* KTaO3/NaSbO3 heterostructure, strained to La0.5Bi0.5Al0.75Sc0.25O3 (001): an ML model of a dielectric-dependent hybrid + spin-orbit coupling (remark: this method failed a lab check) hole barrier from the first layer into the second 0.70 eV
* As29Si12Ga14Te30Se15 glass: an ML model of a learned potential density 4.61 g/cm³
* Sb3IrO6(11-20) [R-3]: ML-r2SCAN meta-GGA ionization potential 4.61 eV
* AgInSe2 [P-1]: ML-r²SCAN+rVV10 hole mass 0.67 m_e
* Sr2Rh3Si [R-3m]: ML-r2SCAN meta-GGA predicted band gap 0.00 eV
* C9H11AlO2S(001) [P-1], from the bulk band edges: ML-r²SCAN+rVV10 ionization potential 5.25 eV
* Zr2PtSi2(111) [C2/m]: ML-r2SCAN meta-GGA work function 4.02 eV
* Ag3Bi2Sb2Te5(11-20) [R3m]: ML-r2SCAN meta-GGA work function 4.54 eV